Estimated by a model fitted to DFT

orthorhombic Ag2GeS3(110) grown on tetragonal SnO2(110) by surrogate r2SCAN+rVV10 -> work of separation W_sep 1 J/m2
Co(0001) on a rock salt-type HfN(001) substrate by surrogate r2SCAN+rVV10 (remark: this method has passed no lab check, and failed one on pairs that react) -> work of separation W_sep 3.3 J/m2
rhombohedral KHoS2(0001) grown on cubic spinel ZnAl2S4(111) by surrogate r2SCAN+rVV10 -> work of separation W_sep 1 J/m2
P-6m2 NbN(10-10) on Fm-3m SnTe(100) by surrogate r2SCAN+rVV10 (remark: this method failed a lab check: work of separation) -> work of separation W_sep 0.6 J/m2